Surrogate-model predictions

Compound	Functional	Ideal work of separation [J m-2]
TaMoN(001)/HoAs(100)	ML-r²SCAN+rVV10	1.2
MgO(100)/Sb₂TeSe₂(0001)	ML-r²SCAN+rVV10	0.3
Y₂BiO₂(001)/Ir(110)	ML-r²SCAN+rVV10	3.9
YZn(110)/Dy(101̄1)	ML-r²SCAN+rVV10	2.1